non-crystalline 47GeO2-46SiO2-7SrO (mol%) / ML-DFT (r2SCAN) (remark: a learned potential made the glass) / estimated electronic band gap taking tail states into account 4.00 eV
Ta6B3N (R3, #146), neutral N monovacancy, N-rich chemical potentials / ML-DFT (r2SCAN) / ΔE_f 3.52 eV
Zn2SrBa2Ge2 (R-3m, #166) / ML-DFT (r2SCAN) / electrical resistivity at 300 K 84 uOhm cm
titanium diselenide/ML MoSSe (S side down) junction / ML-r2SCAN+rVV10 with HSE06 band edges (remark: this method failed a lab check) / n-type SBH 1.03 eV